Learned estimates of DFT results for known or invented materials:

Within ML-r²SCAN, amorphous Ta75Bi12Al8Zn5 oxide (remark: a learned potential made the glass) is found to have an ε(0) of 18.7.